Rough figures, taken from calculations and perturbed at random.

The transition level above valence band (0/-2) obtained with approximate HSE06 hybrid DFT for a vacant zirconium site in zirconium orthosilicate (ZrSiO₄) (I4₁/amd) (remark: the host may rearrange around v_Zr(0)) is about 1.65 eV.
This section concerns a pair made of oxygen-site nitrogen and oxygen-site fluorine in magnesia (MgO), whose transition level above valence band (+1/0) in approximate r2SCAN meta-GGA is about 1.2 eV.
This section concerns a pair made of hafnium-site tantalum and hafnium-site indium in monoclinic hafnia (P2₁/c), whose transition level above valence band (0/-1) in approximate HSE06 hybrid DFT is 4.71 eV.
Q: What is the approximate r2SCAN meta-GGA transition level above valence band (+1/0) for a pair made of silicon-site zirconium and silicon-site tin in α-quartz silicon dioxide? A: about -0.01 eV.
